Neural-network predictions for real and hypothetical materials.

Crystal	Space group	System	Theory	Remark	Result
Zr8Zn6Fe17Ni	Pm-3m	-	ML-PBEsol	-	phonon-limited resistivity at 300 K 76 μΩ cm
amorphous 67Ta2O5-26.1ZrO2-7Al2O3 (mol%)	-	-	ML-r2SCAN with HSE06's shift	a learned potential made the glass; this method failed a lab check	predicted Tauc gap 4.7 eV
C20H12N2O8	P-1	-	ML-r2SCAN and r2SCAN+rVV10	-	static dielectric constant 4.5
Mo3Ni13B2	P6/mmm	(0001) surface	ML-r2SCAN	-	adsorption energy of O by r2SCAN -0.6 eV
Cs8K3ErCd2Cl18	R-3	-	ML-r2SCAN+rVV10	-	shear modulus 9 GPa
amorphous 38.6K2O–21.1La2O3–15.8Al2O3–24.6ZrO2 (mol%)	-	-	ML-r2SCAN+rVV10	a learned potential made the glass	Young's modulus 54 GPa
amorphous 77In2O3-12.4WO3-10.6GeO2 (mol%)	-	-	ML-r2SCAN+rVV10	a learned potential made the glass	formation energy -1.8 eV/atom
RhSnS	P21/c	nitrogen replacing sulfur	ML-HSE06	further charges may be stable	transition level above valence band (0/-1) 0.1 eV
Au(100)/ML ZrS3 junction	-	-	ML-r2SCAN+rVV10	-	unrelaxed work of separation 0.6 J/m²
cubic ZrO2(111) with a rhombohedral BaTiF6(11-20) overlayer	-	-	ML-r2SCAN+rVV10	this method failed a lab check	work of separation 0.6 J/m²
Li2AsO2N	Cmc21	-	ML-r2SCAN	-	electronic permittivity 3.2
La6WO12	R-3	La and W on each other's sites, charge: 0	ML-r2SCAN	-	energy to exchange two nearby atoms 1.7 eV
La3BiSe6	C2/m	-	ML-r2SCAN	-	electron effective mass 1.0 electron masses
Sr2Ca3GePb2O8	Cmc21	-	ML-r2SCAN	-	shear modulus 36 GPa
BiAlO3	Pnma	(101) surface, from the bulk band edges	ML-HSE06	-	ionization energy 6.0 eV
Ru	Fm-3m	(110) surface	ML-r2SCAN+rVV10	-	work function 4.6 eV
Mg5Pb7	C2/m	-	ML-r2SCAN+rVV10	-	shear modulus 9 GPa
CaMn2Co5	Cmcm	(001) surface	ML-r2SCAN	-	surface energy 1.6 J/m²
BaLa4Mn5O12	P4/m	-	ML-r2SCAN	-	electron effective mass 1.0 electron masses
Si2N2O(110) (sinoite structure) with a Sn(100) overlayer	-	-	ML-r2SCAN+rVV10	this method failed a lab check	work of separation 1.0 J/m²
amorphous SiO2/HfO2 interface modified by an oxide layer of 50 at.% In and 50 at.% V on a cation basis	-	-	ML-r2SCAN	a learned potential made the glass; this method failed a lab check; the HfO2 is largely crystalline	threshold shift -0.14 V
Sr3Fe4V6O24	P-1	-	ML-HSE06	-	predicted band gap 3.6 eV
P4/nmm TaMoN(001) on Fdd2 PtF4(110)	-	-	ML-r2SCAN+rVV10	this method failed a lab check	work of separation 3.2 J/m²
La2Sc8Ga4Fe2Sn8Rh	P4/nmm	-	ML-HSE06	-	predicted band gap 0.0 eV
Rh	-	dilute Ni solute	ML-r2SCAN	-	heat of solution from its element 0.2 eV
Ca4PuH10	R-3m	(10-14) surface	ML-r2SCAN	-	surface energy 0.6 J/m²
amorphous SiO2/HfO2 interface modified by an oxide layer of 75 at.% Gd and 25 at.% La on a cation basis	-	-	ML-r2SCAN	a learned potential made the glass; this method failed a lab check; the HfO2 is largely crystalline	threshold shift -0.51 V
CsYSn4S10	Cm	(20-1) surface, from the bulk band edges	ML-r2SCAN+rVV10	-	ionization energy 5.9 eV
RbGe3As3	Pnma	interstitial hydrogen, in the growth that favours it most	ML-r2SCAN+rVV10 with HSE06 band edges	further charges may be stable	formation energy with Fermi level in mid gap 1.5 eV
KNa2SbSe4	I-42m	-	ML-GW (G0W0 from r2SCAN)	-	predicted band gap 3.1 eV
Nb6CBi2	I4/mmm	-	ML-r2SCAN	-	predicted band gap 0.0 eV
Fm-3m PbTe(100) on Pm-3m BaSnO3(100), fit 2	-	-	ML-r2SCAN+rVV10	this method failed a lab check	work of separation 0.8 J/m²